Estimated by a model fitted to DFT

At the ML-predicted r²SCAN+rVV10 level, CaF<sub>2</sub>(110) (Fm-3m) with a KHoS<sub>2</sub>(0001) (R-3m) overlayer shows an ideal work of separation of 0.3 J/m².
At the ML-predicted r²SCAN+rVV10 level, NdB<sub>3</sub>O<sub>6</sub>(10-1) (C2/c) with a Fe<sub>3</sub>Al(100) (Fm-3m) overlayer (remark: this method failed a lab check: work of separation) shows an ideal work of separation of 1.1 J/m².